Machine-learning estimates, not calculations

At the ML-estimated HSE06 level, the Cd_Hf-F_O complex in ferroelectric orthorhombic HfO2 shows a binding energy of the complex formed via Cd_Hf(+1) + F_O(+1) → Cd_Hf–F_O(+2) of 0.32 eV.

At the ML-HSE06 level, a single W atom replacing Zr next to a single B atom replacing Hf in HfZrO4 [Pc] (an ordered alloy) shows a complex binding energy for total charge -4 of 0.11 eV.

At the ML-estimated HSE06 level, Ge occupying one Al site with one O atom in an interstitial position as its nearest neighbour in wurtzite AlN shows a charge-neutral pair binding energy of 2.18 eV.

According to estimated HSE06, the Al_Sn-As_O pair in rutile SnO2 [P42/mnm] has a binding energy when E_F lies at mid-gap of 2.5 eV.

According to estimated HSE06, Cl on C's site next to S on Si's site in 4H-SiC has a binding energy (positive if they attract) (between neutral defects) of 2.29 eV.

According to surrogate HSE06, a V_Si vacancy beside N replacing an O atom in α-quartz SiO2 has a fixed-charge binding energy (q = +1) of 4.84 eV.

According to surrogate HSE06, one Mn atom in an interstitial position in the first coordination shell of interstitial Li in rhombohedral LaAlO3 has a pair binding energy (Li_i(+1) + Mn_i(+4) → Li_i–Mn_i(+5)) of -0.38 eV.

According to estimated HSE06, an O vacancy beside S at an O site in wurtzite BeO has a binding energy with the Fermi level at mid-gap of 0.47 eV.

According to ML-HSE06, Al at a site normally held by Si as a nearest neighbour of Ga substituting for Si in c-Si (remark: shallow levels aren't counted) has a transition level for -1/-2 relative to the VBM of 0.85 eV.

At the ML-HSE06 level, O on C's site next to interstitial Cr in diamond (C) shows a neutral binding energy of 5.52 eV.

According to ML-HSE06, a single Sb atom replacing Ge as a nearest neighbour of an extra Cl atom between lattice sites in diamond-cubic Ge has a binding energy (positive if they attract) (Sb_Ge(+1) + Cl_i(0) + e⁻ → Sb_Ge–Cl_i(0)) of 0.34 eV.

According to surrogate r2SCAN, migration of interstitial Ti in InGaAs2 [P-4m2] (ordered zinc-blende, charge +1) has an activation energy for migration of 0.96 eV.

According to ML-predicted HSE06, a complex of substitutional beryllium on the aluminum sublattice and phosphorus on the aluminum site in zinc-blende AlAs has a binding energy associated with Be_Al(-1) + P_Al(0) → Be_Al–P_Al(-1) of 0.12 eV.

According to ML-estimated r2SCAN, Si interstitial, q = 0 in WSe2 [P63/mmc] (bulk 2H) has a migration barrier of 0.94 eV.

At the surrogate HSE06 level, Zn on Y's site next to interstitial H in cubic Y2O3 [Ia-3] (remark: shallow levels aren't counted) shows a transition level above valence band (0/-2) of 3.96 eV.

At the ML-predicted r2SCAN level, mobile interstitial Ru with charge 0 in InP [F-43m] (zinc-blende) shows a migration barrier of 0.93 eV.

At the ML-estimated HSE06 level, interstitial H next to interstitial Ni in alpha-Al2O3 [R-3c] (remark: shallow levels aren't counted) shows a E(+3/+2) − E_VBM of 2.45 eV.

At the surrogate r2SCAN level, Cu substituting Ga and migrating via a Ga vacancy carrying total charge -4 in GaN (wurtzite) shows a rate-limiting migration barrier of 2 eV.

According to ML-estimated HSE06, a carbon atom at an interstitial site beside yttrium substituting for indium in bixbyite In2O3 [Ia-3] has an energy lowering upon pairing, Y_In(0) + C_i(0) → Y_In–C_i(0) of 0.25 eV.

According to ML-estimated HSE06, the Mg-on-Mo substitution in the first coordination shell of Mn on the Mo sublattice in 2H-MoS2 (remark: shallow levels aren't counted) has a thermodynamic 0/-1 level above the valence band of 0.18 eV.

At the ML-HSE06 level, the 1NN complex of F on the O sublattice with substitutional Sn on the Mg site in rock-salt MgO (remark: shallow levels aren't counted) shows a thermodynamic charge transition level (0/-1) from the valence band of 6.1 eV.

At the ML-predicted HSE06 level, an extra, interstitial gallium atom next to an extra, interstitial manganese atom in zinc-blende GaP shows a binding energy (positive if they attract) (Ga_i(+1) + Mn_i(-1) → Ga_i–Mn_i(0)) of 1.17 eV.

At the ML-predicted HSE06 level, a complex of interstitial H and substitutional C on the Zr site at nearest-neighbour separation in monoclinic ZrO2 [P21/c] shows a binding energy at E_F = the host's own trapped hole's level of 0.66 eV.

According to ML-predicted HSE06, the Mo_W-Si_W complex in 2H-WS2 [P63/mmc] (remark: shallow levels aren't counted) has a transition level above valence band (0/-1) of 0.3 eV.